Al0.375Ga0.625As/Si0.75Ge0.25 on ZnSe(110)
functional: ML-HSE06+SOC
remark: this method failed a lab check
band offset VBM(Al0.375Ga0.625As) − VBM(Si0.75Ge0.25): -0.31 eV

Ga0.4375In0.5625As/Ga0.875In0.125As heterojunction (substrate: In0.25Ga0.75As(001))
functional: ML-HSE06+SOC
remark: this method failed a lab check
band offset VBM(In0.5625Ga0.4375As) − VBM(In0.125Ga0.875As): 0.08 eV

In0.1875Al0.125Ga0.6875As/AlP0.5625As0.4375 heterojunction (substrate: GaAs(001))
functional: ML-HSE06+SOC
remark: this method failed a lab check
band offset VBM(In0.1875Al0.125Ga0.6875As) − VBM(AlAs0.4375P0.5625): 0.77 eV

GaAs0.4375P0.5625/InAs0.3125P0.6875 on InAs(001)
functional: ML-HSE06+SOC
remark: this method failed a lab check
band offset VBM(GaAs0.4375P0.5625) − VBM(InAs0.3125P0.6875): 0.41 eV

Zn0.375Cd0.625Se/AlAs0.1875Sb0.8125 on InP(110)
functional: ML-HSE06+SOC
remark: this method failed a lab check
band offset VBM(Zn0.375Cd0.625Se) − VBM(AlAs0.1875Sb0.8125): -1.32 eV

Ge0.3125Si0.6875/GaAs heterojunction (substrate: InP(001))
functional: ML-HSE06+SOC
remark: this method failed a lab check
band offset VBM(Si0.6875Ge0.3125) − VBM(GaAs): 0.09 eV

InP0.9375As0.0625/Mg0.9375Cd0.0625Se heterojunction (substrate: AlAs0.5Sb0.5(001))
functional: ML-HSE06+SOC
remark: this method failed a lab check
band offset VBM(InAs0.0625P0.9375) − VBM(Cd0.0625Mg0.9375Se): 1.32 eV

In0.1875Al0.125Ga0.6875As/Zn0.4375Mg0.5625S0.6875Te0.3125 heterojunction (substrate: InP(001))
functional: ML-HSE06+SOC
remark: this method failed a lab check
band offset VBM(In0.1875Al0.125Ga0.6875As) − VBM(Zn0.4375Mg0.5625S0.6875Te0.3125): 0.86 eV

Sn0.0625Ge0.9375/GaAs heterojunction (substrate: Ge(001))
functional: ML-HSE06+SOC
remark: this method failed a lab check
band offset VBM(Ge0.9375Sn0.0625) − VBM(GaAs): 0.68 eV

Ga0.625In0.375As/Ga0.9375In0.0625Sb heterojunction (substrate: In0.8125Ga0.1875P(001))
functional: ML-HSE06+SOC
remark: this method failed a lab check
band offset VBM(In0.375Ga0.625As) − VBM(In0.0625Ga0.9375Sb): -0.95 eV

InAs/Al0.5625Ga0.4375As0.25Sb0.75 heterojunction (substrate: AlSb(001))
functional: ML-HSE06+SOC
remark: this method failed a lab check
band offset VBM(InAs) − VBM(Al0.5625Ga0.4375As0.25Sb0.75): -0.27 eV

GaSb/In0.1875Al0.75Ga0.0625As0.125Sb0.875 on In0.1875Al0.8125As0.1875Sb0.8125(001)
functional: ML-HSE06+SOC
remark: this method failed a lab check
band offset VBM(GaSb) − VBM(In0.1875Al0.75Ga0.0625As0.125Sb0.875): 0.39 eV

AlAs0.25P0.75/GaAs0.0625Sb0.9375 on GaAs0.25P0.75(001)
functional: ML-HSE06+SOC
remark: this method failed a lab check
band offset VBM(AlAs0.25P0.75) − VBM(GaAs0.0625Sb0.9375): -2.11 eV

Al0.375In0.625Sb/Ga0.25In0.75As heterojunction (substrate: InAs(001))
functional: ML-HSE06+SOC
remark: this method failed a lab check
band offset VBM(In0.625Al0.375Sb) − VBM(In0.75Ga0.25As): 0.60 eV

Al0.0625Ga0.9375As0.3125P0.6875/AlSb0.5As0.5 heterojunction (substrate: AlAs(001))
functional: ML-HSE06+SOC
remark: this method failed a lab check
band offset VBM(Al0.0625Ga0.9375As0.3125P0.6875) − VBM(AlAs0.5Sb0.5): -0.39 eV

Ge/Si0.5Ge0.4375Sn0.0625 heterojunction (substrate: Si0.6875Ge0.3125(001))
functional: ML-HSE06+SOC
remark: this method failed a lab check
band offset VBM(Ge) − VBM(Si0.5Ge0.4375Sn0.0625): 0.38 eV

Si/Si0.75Ge0.25 on Si0.03125Ge0.96875(110)
functional: ML-HSE06+SOC
remark: this method failed a lab check
band offset VBM(Si) − VBM(Si0.75Ge0.25): -0.12 eV

In0.0625Al0.9375As0.75Sb0.25/Al0.8125In0.1875As heterojunction (substrate: InAs(110))
functional: ML-HSE06+SOC
remark: this method failed a lab check
band offset VBM(In0.0625Al0.9375As0.75Sb0.25) − VBM(In0.1875Al0.8125As): 0.15 eV

Cd0.8125Hg0.1875Se/CdSe0.4375S0.5625 heterojunction (substrate: InP(110))
functional: ML-HSE06+SOC
remark: this method failed a lab check
band offset VBM(Hg0.1875Cd0.8125Se) − VBM(CdS0.5625Se0.4375): 0.49 eV

Ge0.5Si0.5/Ge0.25Si0.75 heterojunction (substrate: Si0.03Ge0.97(001))
functional: ML-HSE06+SOC
remark: this method failed a lab check
band offset VBM(Si0.5Ge0.5) − VBM(Si0.75Ge0.25): 0.12 eV

In0.4375Al0.4375Ga0.125As0.0625Sb0.9375/Ga0.25Al0.75Sb heterojunction (substrate: InAs(001))
functional: ML-HSE06+SOC
remark: this method failed a lab check
band offset VBM(In0.4375Al0.4375Ga0.125As0.0625Sb0.9375) − VBM(Al0.75Ga0.25Sb): 0.22 eV

Ga0.25In0.75P/Ga0.5625Al0.4375As heterojunction (substrate: GaAs(001))
functional: ML-HSE06+SOC
remark: this method failed a lab check
band offset VBM(In0.75Ga0.25P) − VBM(Al0.4375Ga0.5625As): -0.14 eV

Ga0.75In0.25Sb/CdSe0.1875S0.8125 heterojunction (substrate: InP(001))
functional: ML-HSE06+SOC
remark: this method failed a lab check
band offset VBM(In0.25Ga0.75Sb) − VBM(CdS0.8125Se0.1875): 2.10 eV

CdSe/In0.4375Al0.5625As0.8125Sb0.1875 heterojunction (substrate: InP(001))
functional: ML-HSE06+SOC
remark: this method failed a lab check
band offset VBM(CdSe) − VBM(In0.4375Al0.5625As0.8125Sb0.1875): -0.75 eV